These calculated values have been blurred a little, so none is exact.

Going by approximate r²SCAN+rVV10 with HSE06 band edges, the hole barrier from the lower sheet into the upper for a ZrS2/PtSeTe van der Waals heterostructure (remark: unreliable, as it has next to no gap; this method failed a lab check: barrier for holes) should be 1.76 eV.
This section concerns B on Ga's site next to interstitial N in wurtzite GaN (P63mc), whose binding energy (positive if they attract) (B_Ga(0) + N_i(0) → B_Ga–N_i(0)) in approximate HSE06 is 1.71 eV.
Modelling the nitrogen–vacancy pair moving on the oxygen sublattice in bixbyite In2O3 (1+ charge state) with approximate HSE06, one finds that the migration barrier (in all three dimensions) is 1.9 eV.
Turning to a film of tetragonal Pb2ZrTiO6 (110) [perovskite (100)] on tetragonal AgAlS2 (101), the approximate r²SCAN+rVV10 with HSE06 band edges conduction offset (film less substrate) amounts to about -0.4 eV.
The approximate HSE06 functional places the binding energy (positive if they attract) (between neutral defects) for a vacancy–fluorine defect pair (v_O–F_O) in tetragonal HfSiO4 (I4_1/amd, #141) at 1.3 eV.
When a barium–barium defect pair (Ba_Hf–Ba_Hf) in m-HfO2 (remark: the host may rearrange around Ba_Hf(0)) is treated with approximate HSE06, the binding energy (positive if they attract) (between neutral defects) is about 2.17 eV.
Estimated metastable transition level below conduction band (-3/-4) for a vacancy–calcium defect pair (v_Al–Ca_La) in rhombohedral perovskite LaAlO3 (approximate HSE06): 4.5 eV.
Applied to the Si/Si0.75Ge0.25(001) heterostructure with Te replacing an interfacial Ge or Si atom (impurity sheet density 1.66×10¹⁴ cm⁻²) (remark: the alloy is an ordered stand-in), approximate HSE06 gives the segregation energy (from the interior of Si0.75Ge0.25) as about -0.1 eV.
Entry for the germanium–vacancy pair moving on the gold sublattice in fcc Au: approximate r2SCAN solute-vacancy binding energy (positive if they attract) = 0.17 eV.
Estimated shift of the electron barrier for In substituting for Si in plane 4 (site 1, 4 Si neighbors) at the a-Pt0.50Si0.50/Si interface, sample 1 (approximate HSE06 + SOC): about -0.14 eV.
Result for Sb migration by the interstitial mechanism in ZrO2 (P21/c, monoclinic, charge -1), approximate r2SCAN level, migration barrier (within the (1 0 0) plane): 1.77 eV.
